ML estimates for known or invented materials (not first-principles results).

1. NbIr3 on ZnO(0001): ML-r2SCAN with HSE06 band edges (remark: this method failed a lab check) electron barrier -0.32 eV
2. Pt(001)/VC(110): ML-r2SCAN+rVV10 (remark: this method failed a lab check) work of separation 4.76 J/m²
3. Mn in W at 700 K: ML-r²SCAN free energy of segregation to grain boundaries -0.64 eV
4. face-centered cubic Au, iridium dissolved at low concentration: ML-r²SCAN heat of solution from its element 1.30 eV
5. GaSb0.9375As0.0625/Zn0.5625Cd0.4375S0.625Se0.375 interface, strained to InP (001): ML-HSE06 + spin-orbit coupling (remark: this method failed a lab check) hole barrier from the first layer into the second 1.84 eV
6. CuSbTeO6 (P-31c): ML-r2SCAN+U plasma frequency 0.57 eV
7. AgIrCu (P4/nmm): ML-r²SCAN shear modulus 65 GPa
8. bilayer ZrSeTe: ML-r2SCAN+rVV10 (remark: this method failed a lab check) work of separation 0.300 J/m²